# Output of a DFT surrogate for possibly hypothetical materials (not first-principles results)

Crystal; Symmetry; Theory; Refractive index at 589 nm
WCrK2N4; #1; ML-r2SCAN shifted to the HSE06 gap; 2.94
W2GdKO8; #15; ML-r2SCAN shifted to the HSE06 gap; 2.11
Pb5V3O12I; #176; ML-r2SCAN shifted to the HSE06 gap + spin-orbit coupling; 2.45
Tl4Sc3BiS8; R-3m; ML-r2SCAN shifted to the HSE06 gap + spin-orbit coupling; 3.71
BiOF; #166; ML-r2SCAN shifted to the HSE06 gap; 2.20
Pb2Na2Ge2O7; #147; ML-r2SCAN shifted to the HSE06 gap; 1.97
Cd2MnTe3; Cc; ML-r2SCAN+rVV10 shifted to the HSE06 gap; 2.97
K5AuTeO2; P4/mmm; ML-r2SCAN shifted to the HSE06 gap + spin-orbit coupling; 1.91
weberite-type NbPr3O7; -; ML-r2SCAN shifted to the HSE06 gap; 2.15
ScCaSbO5; #15; ML-r2SCAN shifted to the HSE06 gap; 1.87
SmInS3; R3; ML-r2SCAN shifted to the HSE06 gap; 2.86
C9H16S4; #2; ML-r2SCAN+rVV10 shifted to the HSE06 gap; 1.83
Mg3Ba2H10; #12; ML-r2SCAN shifted to the HSE06 gap; 2.03
Mg9Fe3Sb3H16N8; P21/c; ML-r2SCAN shifted to the HSE06 gap; 2.54
RbSbOF4; #5; ML-r2SCAN+rVV10 shifted to the HSE06 gap; 1.50
Nb4Ti2CaSrBa8O24; #2; ML-r2SCAN shifted to the HSE06 gap; 2.14